| Crystal | Symmetry | Case | Method | Remark | Valence band maximum below the vacuum level [eV] |
|---|---|---|---|---|---|
| strontium yttrium tantalate (Sr2YTaO6) | C2/m, No. 12 | (31-1) face, from the bulk band edges | ML-DFT (r2SCAN) | - | 6.22 |
| Rb2Li2HfO4 | Imm2 | (114) surface, from the bulk band edges | ML-hybrid DFT (HSE06) | - | 5.02 |
| Ho4Zr3O12 | P-1 | (01-2) surface, from the bulk band edges | ML-DFT (r2SCAN) | 4f levels left out | 6.64 |
| NaCaTa2O4F(11-20) surface | P-6c2, No. 188 | from the bulk band edges | ML-DFT (r2SCAN) | - | 3.52 |
| Ba2La4Nb2O13(201) surface | P-1, No. 2 | from the bulk band edges | ML-hybrid DFT (HSE06) | - | 6.34 |
| NaAlTeS(11-1) surface | Cc, No. 9 | from the bulk band edges | ML-r2SCAN+rVV10 | - | 5.74 |
| Ca2P2S6(21-31) surface | R-3, No. 148 | from the bulk band edges | ML-r2SCAN+rVV10 | - | 6.38 |
| gadolinium orthoferrite (GdFeO3) | Pnma, No. 62 | (102) face, from the bulk band edges | ML-hybrid DFT (HSE06) | - | 6.87 |
| SrCaGaF7 | P2/c | (100) surface, from the bulk band edges | ML-hybrid DFT (HSE06) | - | 10.03 |
| Cu2ZnMn(AsO4)2(13-1) surface | C2/m, No. 12 | from the bulk band edges | ML-r2SCAN+U | - | 5.62 |
| Rb2PdH4(211) surface | P42/mnm, No. 136 | from the bulk band edges | ML-r2SCAN+rVV10 | - | 4.85 |
| K3CaMg2H9(10-10) surface | P-3m1, No. 164 | from the bulk band edges | ML-DFT (r2SCAN) | - | 3.73 |
| PtGa2V2Te7 | P63/mmc | (21-30) surface, from the bulk band edges | ML-DFT (r2SCAN) | - | 4.94 |
| Ca2Si2Te3S3(001) surface | P21, No. 4 | from the bulk band edges | ML-hybrid DFT (HSE06) | - | 6.05 |
| AgZnBiF6 | P-31c | (0001) surface, from the bulk band edges | ML-hybrid DFT (HSE06) | - | 7.15 |
| Sr2MgSO6(001) surface | I4/m, No. 87 | from the bulk band edges | ML-DFT (r2SCAN) | - | 4.24 |
| BaSrSmTaO6(111) surface | Fm-3m, No. 225 | from the bulk band edges | ML-hybrid DFT (HSE06) | 4f levels left out | 3.75 |
| SbTaF6(112) surface | I4/mmm, No. 139 | from the bulk band edges | ML-DFT (r2SCAN) | - | 4.99 |
| C6H10Br4FeN2(001) surface | P21/m, No. 11 | from the bulk band edges | ML-DFT (r2SCAN) | - | 4.73 |
| Mg3ZnTe4(100) surface | P-43m, No. 215 | from the bulk band edges | ML-DFT (r2SCAN) | - | 6.90 |
| Pr4NS3Cl3(10-10) surface | P63mc, No. 186 | from the bulk band edges | ML-DFT (r2SCAN) | 4f levels left out | 6.01 |
| Ba4Sb2O(101) surface | I4/mmm, No. 139 | from the bulk band edges | ML-r2SCAN+rVV10 | - | 2.28 |
| Sr3In2O6(101) surface | I4/mmm, No. 139 | from the bulk band edges | ML-hybrid DFT (HSE06) | - | 5.01 |
| niobium dioxide (NbO2) | P4/ncc, No. 130 | (001) face, from the bulk band edges | ML-r2SCAN+U | - | 4.60 |
| SrCa2GeSe2S2(31-2) surface | Cm, No. 8 | from the bulk band edges | ML-hybrid DFT (HSE06) | - | 4.38 |
| PbAs2O6(2-1-11) surface | P-31m, No. 162 | from the bulk band edges | ML-DFT (r2SCAN) | - | 7.13 |
| CsSc5S8 | C2/m | (201) surface, from the bulk band edges | ML-hybrid DFT (HSE06) | - | 5.75 |
| SrLaAgSe3(130) surface | Cmcm, No. 63 | from the bulk band edges | ML-r2SCAN+rVV10 | - | 4.65 |
| PdS6F2(100) surface | P-1, No. 2 | from the bulk band edges | ML-hybrid DFT (HSE06) | - | 6.58 |
| ZrVCr2Se6(001) surface | C2, No. 5 | from the bulk band edges | ML-hybrid DFT (HSE06) | - | 5.02 |
| KBaTaS4(101) surface | Pnma, No. 62 | from the bulk band edges | ML-hybrid DFT (HSE06) | - | 5.79 |
| lithium calcium phosphate (LiCaPO4) | P61, No. 169 | (11-20) face, from the bulk band edges | ML-DFT (r2SCAN) | - | 6.20 |